## Rb2PdP2 (space group Cmcm), interstitial H
ML-HSE results
remark: further charges may be stable
(+/0) charge transition level above the VBM: 0.92 eV

## TiPdGe (space group Pnma), Pd migration by the interstitial mechanism, path: the easiest
ML-r2SCAN on a learned potential's paths results
migration energy: 0.74 eV